Learned estimates of DFT results for known or invented materials (not first-principles results).

When Lu2W3O10(TeO3)2 (#15) is calculated with ML-r2SCAN, the formation energy is -2.41 eV/atom. We ran ML-r2SCAN on Ac2ZrTi2In4Ir (#139) and found that its formation energy is -0.51 eV/atom. When GeV2O6 (#9) is calculated with ML-r2SCAN, the electronic permittivity by r2SCAN is 6.60. We ran ML-r2SCAN on SrLaAsO (#82) and found that its static dielectric constant is 22.2. We ran ML-r2SCAN and r2SCAN+rVV10 on RuGe53 (#216) and found that its static dielectric constant is 18.7. We ran ML-r2SCAN on In2YAlN4 (I-4) and found that its formation energy is -0.78 eV/atom. When aluminum silicon strontium oxide glass (Si/(Al+Si+Sr) = 0.31, Sr/(Al+Si+Sr) = 0.26) is calculated with ML-r2SCAN (remark: a learned potential made the glass), the formation energy is -3.16 eV/atom. We ran ML-HSE06 on BaMoF7 (#14) and found that its electronic permittivity is 2.42. We ran ML-r2SCAN on SrCa2Ni9 (#166) and found that its phonon-limited resistivity at 300 K is 24.3 μΩ cm. When Mo-Al-Ni-Zr glass (22 at.% Al, 22 at.% Ni and 11 at.% Zr, balance Mo) is calculated with ML-r2SCAN (remark: a learned potential made the glass), the density is 7.86 g/cm³. We ran ML-HSE06 on amorphous Ge14Sb3Te59S24 (remark: a learned potential made the glass) and found that its estimated gap without tail states is 1.51 eV. We ran ML-r2SCAN on amorphous Si66Na17P14Ba3 oxide (remark: a learned potential made the glass) and found that its static dielectric constant is 4.93. We ran ML-r2SCAN on the LiMn2Si(211) surface (#216) and found that its work function is 3.48 eV. We ran ML-r2SCAN on a neutral vacancy on the Co sublattice in Co21Zn6Al25Ge2 (#47) (Co-rich chemical potentials) and found that its formation energy is 0.36 eV. We ran ML-r2SCAN on SrCaH2CNO (#164) and found that its electronic permittivity by r2SCAN is 3.23. We ran ML-r2SCAN on a learned potential's paths on O migration by the vacancy mechanism in GdSc3O6 (Ia-3) (charge: -2, path: the easiest) and found that its migration barrier is 0.71 eV. When Pb3BO (Pnma) is calculated with ML-r2SCAN, the bulk modulus is 28.4 GPa. When the PdNbGa2(001) surface (#47) is calculated with ML-PBEsol, the work function is 4.42 eV. We ran ML-HSE06+SOC on the Hg0.0625Cd0.5Mg0.4375S0.125Se0.75Te0.125/In0.375Al0.1875Ga0.4375As heterojunction, coherently strained to (110)-oriented InP (remark: this method failed a lab check) and found that its electron barrier from the first layer into the second is -0.13 eV. We ran ML-r2SCAN on LaNi3AgGe2B4 (Cm) and found that its estimated band gap is 0.00 eV. We ran ML-r2SCAN on HgB4O6F2 (#2) and found that its hole mass is 5.7 m_e. We ran ML-r2SCAN on Co6WB2 (#71) and found that its formation energy is -0.07 eV/atom. When the (10-11) surface of GdPd2Sn (P63/mmc) is calculated with ML-r2SCAN, the surface energy is 1.28 J/m2. We ran ML-r2SCAN+rVV10 on PClF2 (#19) and found that its mean electron effective mass is 2.55 m_e.